Values estimated by a neural network (not simulated directly).

With ML-r2SCAN+rVV10, we obtain for glassy C-Co-H (44 at.% Co and 4 at.% H, balance C, density 2.732 g/cm³) (remark: a learned potential made the glass) an energy of formation of 0.5 eV atom⁻¹.
Calculations on Sn12BMoIr10 [Cm] with ML-DFT-r2SCAN yield a plasma frequency ωp of 2.4 eV.